Estimated by a model fitted to DFT

monoclinic TaON(100) covered by cubic LaSb(100) was studied in ML-estimated r2SCAN+rVV10 (remark: this method failed a lab check: work of separation), where its work of separation per unit area equals 1.03 J m-2. P-6m2 TaN(10-10) on I4/mmm La2BiO2(103) was studied in ML-estimated r2SCAN+rVV10, where its work of separation per unit area equals 1.24 J m-2. Within ML-estimated r2SCAN+rVV10, cubic YZn(110) covered by hexagonal Zr₅Si₃(101̄0) is found to have a work of separation per unit area of 2.75 J m-2. tetragonal CaMoO₄(001) covered by orthorhombic ZrSi(010) was studied in ML-estimated r2SCAN+rVV10 (remark: this method failed a lab check: work of separation), where its work of separation per unit area equals 1.12 J m-2. half-Heusler YNiSb(110) covered by tetragonal HfO₂(100) was studied in ML-estimated r2SCAN+rVV10, where its work of separation per unit area equals 2.01 J m-2. Within ML-estimated r2SCAN+rVV10, α-V₃S(101) covered by hcp Os(0001) is found to have a work of separation per unit area of 4.63 J m-2. Within ML-estimated r2SCAN+rVV10, antiperovskite Na₃OCl(110) covered by tetragonal Hf₅Te₄(100) (remark: this method failed a lab check: work of separation) is found to have a work of separation per unit area of 0.24 J m-2. TiSi₂(010) [Fddd] covered by fcc Pb(110) was studied in ML-estimated r2SCAN+rVV10, where its work of separation per unit area equals 1.47 J m-2. tetragonal LaCuOSe(101) covered by marcasite-type NiSb₂(010) was studied in ML-estimated r2SCAN+rVV10 (remark: this method failed a lab check: work of separation), where its work of separation per unit area equals 0.69 J m-2. Within ML-estimated r2SCAN+rVV10, hexagonal TaSi₂(0001) covered by face-centered cubic Ni(111) is found to have a work of separation per unit area of 4.65 J m-2. Within ML-estimated r2SCAN+rVV10, P63mc InN(11-20) on P-3m1 BaMg2P2(10-11) is found to have a work of separation per unit area of 1.37 J m-2. hexagonal YB₂(101̄0) covered by hexagonal YCu₅(0001) was studied in ML-estimated r2SCAN+rVV10, where its work of separation per unit area equals 4.05 J m-2. β-Mg₂V₂O₇(001) covered by rhombohedral B₆P(101̄1) was studied in ML-estimated r2SCAN+rVV10, where its work of separation per unit area equals 2.11 J m-2. Within ML-estimated r2SCAN+rVV10, α-BiTaO₄(010) covered by fcc Pd(100) (remark: this method failed a lab check: work of separation) is found to have a work of separation per unit area of 0.82 J m-2. hexagonal WC(101̄0) covered by rhombohedral LiPb(011̄2) was studied in ML-estimated r2SCAN+rVV10, where its work of separation per unit area equals 1.76 J m-2. Within ML-estimated r2SCAN+rVV10, R-3m Sb2Te3(0001) on P-421m BaSe3(101) is found to have a work of separation per unit area of 0.33 J m-2. Within ML-estimated r2SCAN+rVV10, 413 MAX phase AlTi₄N₃(0001) covered by tetragonal MnIr(101) is found to have a work of separation per unit area of 4.89 J m-2. Within ML-estimated r2SCAN+rVV10, Pm-3n Nb3Au(100) on P63/mcm Nb5N6(10-10) is found to have a work of separation per unit area of 4.81 J m-2. the Li₂SiO₃(100)–Zn(0001) interface was studied in ML-estimated r2SCAN+rVV10 (remark: this method failed a lab check: a work of adhesion's change between two substrates), where its interface separation energy equals 0.48 J m-2. Within ML-estimated r2SCAN+rVV10, I41/amd Sn(101) on F-43m BP(110) (remark: this method failed a lab check: work of separation) is found to have a work of separation per unit area of 1.37 J m-2. hexagonal Zn(0001) covered by rhombohedral NiS(022̄1) was studied in ML-estimated r2SCAN+rVV10, where its work of separation per unit area equals 1.21 J m-2. cubic RuAl(110) covered by orthorhombic Pd₃Te₂(110) was studied in ML-estimated r2SCAN+rVV10, where its work of separation per unit area equals 3 J m-2. Within ML-estimated r2SCAN+rVV10, P63/mmc Zr(10-10) on P6/mmm SrPd5(0001) is found to have a work of separation per unit area of 5.01 J m-2. rhombohedral SmSI(0001) covered by L10 MnPt(001) was studied in ML-estimated r2SCAN+rVV10 (remark: this method failed a lab check: work of separation), where its work of separation per unit area equals 0.53 J m-2. cubic CaSe(100) covered by cubic Laves phase YNi₂(111) was studied in ML-estimated r2SCAN+rVV10 (remark: this method failed a lab check: work of separation), where its work of separation per unit area equals 1.25 J m-2. cubic Nb₃Sn(111) covered by hexagonal Hf(0001) was studied in ML-estimated r2SCAN+rVV10, where its work of separation per unit area equals 3.64 J m-2. Within ML-estimated r2SCAN+rVV10, tetragonal Ba₂ZrO₄(001) covered by orthorhombic SrHfO₃(101) is found to have a work of separation per unit area of 2.75 J m-2. Within ML-estimated r2SCAN+rVV10, cubic LaNi₂(111) covered by α-Ga(100) is found to have a work of separation per unit area of 2.3 J m-2. Pm-3m ScAl3(111) on Pnma SrZnO2(001) was studied in ML-estimated r2SCAN+rVV10 (remark: this method failed a lab check: work of separation), where its work of separation per unit area equals 1.63 J m-2. P-3m1 TiSe2(0001) on Fm-3m ErSb(100) was studied in ML-estimated r2SCAN+rVV10, where its work of separation per unit area equals 0.67 J m-2. Fm-3m TbAs(100) on Cmce BaB2Se6(001) was studied in ML-estimated r2SCAN+rVV10 (remark: this method failed a lab check: work of separation), where its work of separation per unit area equals 0.42 J m-2. Within ML-estimated r2SCAN+rVV10, tetragonal PtS(101) covered by hexagonal MgTe(112̄0) is found to have a work of separation per unit area of 0.7 J m-2.